ZrRhPtZn [I-4m2] by ML-r2SCAN → bulk modulus 194 GPa
AuGa5Te8 [C2] by ML-r2SCAN+rVV10 → bulk modulus 37.8 GPa